Machine-learning estimates, not calculations

| Crystal | Space group | Case | Functional | Remark | Result |
|---|---|---|---|---|---|
| α-quartz SiO2 | - | nearest-neighbor pair of Sn in place of one Si atom and substitutional Ga on the Si sublattice | ML-estimated HSE06 | - | stabilization energy of the pair in Ga_Si(+1) + Sn_Si(0) → Ga_Si–Sn_Si(+1) 0.17 eV |
| cubic BN | - | complex of an extra, interstitial Cr atom and a H interstitial | surrogate HSE06 | shallow levels aren't counted | transition level above valence band (+2/+1) 1.91 eV |
| 2H-WS2 | - | I on S's site next to interstitial Li | surrogate HSE06 | - | energy lowering upon pairing, I_S(+1) + Li_i(+1) → I_S–Li_i(+2) -0.51 eV |
| crystalline InGaZnO4, with Ga and Zn ordered in rows | - | Be replacing a Zn atom next to a N_O substitution | ML-estimated HSE06 | - | pair binding energy at total charge -1 -0.07 eV |
| ZrO2 | - | -5 state of In(Zr) diffusing via V(Zr), tetragonal | ML-HSE06 | - | long-range migration barrier 2.75 eV |
| CdTe | F-43m | +1 state of Mn in interstitial configuration, zinc-blende | ML-predicted r2SCAN | - | kinetic barrier to long-range diffusion 0.49 eV |
| molybdenite (MoS2) | P63/mmc | Ga_Mo-Se_S complex | ML-estimated HSE06 | - | binding energy with the Fermi level at the conduction band's bottom -0.02 eV |
| rutile SnO2 | - | As atom occupying a Sn site next to an Y_Sn substitution | surrogate HSE06 | - | binding energy, neutral complex from neutral partners 2.95 eV |
| alpha-Al2O3 | R-3c | Fe on Al's site next to interstitial Li | ML-estimated HSE06 | - | binding energy for all-neutral constituents 4.64 eV |
| fluorite CaF2 | - | W_Ca substitution next to a H atom at an interstitial site | ML-HSE06 | - | binding energy of the pair in charge state +1 2.55 eV |
| HfZrO4 | Pc | As_O-N_O complex, an ordered alloy | estimated HSE06 | - | fixed-charge binding energy for As_O(+3) + N_O(-1) → As_O–N_O(+2) 2.18 eV |
| Si | - | tellurium on a lattice site neighboring vanadium on a lattice site | surrogate HSE06 | - | binding energy E_b (neutral pair from neutral constituents, positive if bound) 1.45 eV |